Approximate values from a learned model for known or invented materials (not first-principles results):

We ran ML-DFT (r2SCAN) on the platinum zinc nitride Pt₄ZnN (P4/mcc, #124) and found that its imaginary dielectric function ε2 (interband only) at 2 eV is 24.8.
When K2RbScF6 (Fm-3m) is calculated with ML-r2SCAN+SOC, the r²SCAN bandgap including SOC is 7.24 eV.
We ran ML-r2SCAN+SOC on BiAu3O6 (C2/m) and found that its k-linear spin-splitting coefficient of the valence band is 0.0000 eV Å.
We ran ML-r2SCAN shifted to the HSE06 gap on the strontium calcium titanium fluoride SrCa₂Ti₃F₁₈ (R3̄m, #166) and found that its static refractive index n(0) is 1.534.